ML-r2SCAN gives BaFe₂WO₇ (P2₁/c) (remark: without LO-TO splitting) a highest zone-center phonon frequency of 887 cm-1.

ML-r2SCAN predicts that AcNbO₄ (C2/c) (remark: without LO-TO splitting) has a highest zone-center phonon frequency of 810 cm-1.

ML-r2SCAN+U predicts that BaLaFeO₄ (C2/m) (remark: without LO-TO splitting) has a highest zone-center phonon frequency of 698 cm-1.

ML-r2SCAN+rVV10 predicts that SrCr₂Ag₂SnSe₄S₃ (Cm) (remark: without LO-TO splitting) has a highest zone-center phonon frequency of 347 cm-1.

ML-r2SCAN predicts that ZrNbC₂ (P6₃/mmc) (remark: without LO-TO splitting) has a highest zone-center phonon frequency of 687 cm-1.

ML-r2SCAN+U gives Ni₂ZrO₄ (Pm) (remark: without LO-TO splitting) a highest zone-center phonon frequency of 678 cm-1.

ML-r2SCAN+rVV10 predicts that Ga₂SeS₂ (I4₁md) (remark: without LO-TO splitting) has a highest zone-center phonon frequency of 400 cm-1.

ML-PBEsol+U predicts that Y₂HfSnW₂O₁₂ (P2) (remark: without LO-TO splitting) has a highest zone-center phonon frequency of 841 cm-1.